# A fitted model's guesses for possibly hypothetical materials

compound, space group, theory, result
YBSe2, R-3m, ML-r2SCAN and r2SCAN+rVV10, static relative permittivity 10.8
La3Si2Ni3Te2Pd2, Pm, ML-r²SCAN, bulk modulus 91 GPa